Estimates for ideal, clean interfaces

| Formula | Functional | Remark | W_sep [J/m^2] |
|---|---|---|---|
| P-3m1 Co2AlSi2 (11-20) on a P63/mmc Nb4AlC3 (0001) substrate | ML-estimated r2SCAN+rVV10 | - | 4.29 |
| R-3m Bi (0001) on a P-3m1 SiTe2 (0001) substrate | ML-estimated r2SCAN+rVV10 | - | 0.36 |
| P4/nmm ZrSiS(001) on Fm-3m KF(100) | ML-estimated r2SCAN+rVV10 | this method failed a lab check: work of separation | 0.23 |
| Fm-3m Be2C (111) on a P63mc CdS (0001)A substrate | ML-estimated r2SCAN+rVV10 | - | 0.6 |
| Pm-3m Ti3InN (100) on a P6/mmm LaZn5 (10-10) substrate | ML-estimated r2SCAN+rVV10 | - | 2.72 |
| F-43m CdSe (100) on a Fm-3m NaCl (100) substrate | ML-estimated r2SCAN+rVV10 | - | 0.26 |
| P42/mnm FeF2 (001) on a Pnma GeS (100) substrate | ML-estimated r2SCAN+rVV10 | - | 0.48 |
| Cmme Pb2OClF (010) on a Pm-3m ScF3 (100) substrate | ML-estimated r2SCAN+rVV10 | - | 1 |